Estimated by a model fitted to DFT

When Pt(110) [Fm-3m] on TaB(111) [Cmcm] is calculated with ML-estimated r2SCAN+rVV10, the interface separation energy is 4.99 J m⁻². We ran ML-estimated r2SCAN+rVV10 on Ti5Al2C3(0001) [R-3m] on RbTmS2(0001) [R-3m] (remark: this method failed a lab check: work of separation) and found that its interface separation energy is 0.35 J m⁻². When PtCoO2(01-12) [R-3m] on PdSe2(001) [Pbca] is calculated with ML-estimated r2SCAN+rVV10 (remark: this method failed a lab check: work of separation), the interface separation energy is 0.98 J m⁻². We ran ML-estimated r2SCAN+rVV10 on ScF3(110) [Pm-3m] on Rb2S(110) [Fm-3m] and found that its interface separation energy is 1.09 J m⁻². We ran ML-estimated r2SCAN+rVV10 on CuAu(001) [P4/mmm] on Ba2PbO4(001) [I4/mmm] (remark: this method failed a lab check: work of separation) and found that its interface separation energy is 1.56 J m⁻². When an Au(001) coating on K-ended KMgF3(001) (cubic perovskite type) is calculated with ML-estimated r2SCAN+rVV10 (remark: this method failed a lab check: a work of adhesion's change between two substrates), the work of interfacial separation per unit area is 0.37 J m⁻². When a Ga(010) coating on Li-ended LiAlO2(101) (γ-LiAlO2 type) is calculated with ML-estimated r2SCAN+rVV10 (remark: this method failed a lab check: a work of adhesion's change between two substrates), the work of interfacial separation per unit area is 0.64 J m⁻². We ran ML-estimated r2SCAN+rVV10 on GaAs(110) [F-43m] on Sr2In2O5(100) [Ima2] and found that its interface separation energy is 1.7 J m⁻². When ZrN(100) [Fm-3m] on FeSn(10-10) [P6/mmm] is calculated with ML-estimated r2SCAN+rVV10, the interface separation energy is 1.7 J m⁻². When Ho(10-11) [P63/mmc] on YVO4(100) [I41/amd] is calculated with ML-estimated r2SCAN+rVV10 (remark: this method failed a lab check: work of separation), the interface separation energy is 2.44 J m⁻². When P6/mmm NbB2(11-20) on Fd-3m Si(100) is calculated with ML-estimated r2SCAN+rVV10 (remark: this method failed a lab check: work of separation), the interface separation energy is 2.62 J m⁻². We ran ML-estimated r2SCAN+rVV10 on MoC(10-10) [P-6m2] on LaPb3(111) [Pm-3m] and found that its interface separation energy is 2.05 J m⁻². We ran ML-estimated r2SCAN+rVV10 on ScF3(110) [Pm-3m] on BeS(110) [F-43m] and found that its interface separation energy is 0.78 J m⁻². When Pd(111) [Fm-3m] on YGe(001) [Cmcm] is calculated with ML-estimated r2SCAN+rVV10, the interface separation energy is 3.48 J m⁻². We ran ML-estimated r2SCAN+rVV10 on Co2FeAl(111) [Fm-3m] on PdTe2(0001) [P-3m1] and found that its interface separation energy is 3.08 J m⁻². We ran ML-estimated r2SCAN+rVV10 on TiSi2(010) [Cmcm] on ScB12(110) [Fm-3m] and found that its interface separation energy is 3.92 J m⁻².